Surrogate-model predictions

Calculations on O on C moving with a neighbouring V_C [+1] in SiC (4H) with ML-estimated r2SCAN yield a rate-limiting migration barrier of 3.95 eV. Calculations on a complex of an Ag_Cd substitution and Ag replacing a Cd atom in zinc-blende CdTe (space group F-43m) with estimated HSE06 (remark: shallow levels aren't counted) yield an energy of the 0/-1 transition below the conduction band bottom of 1.28 eV.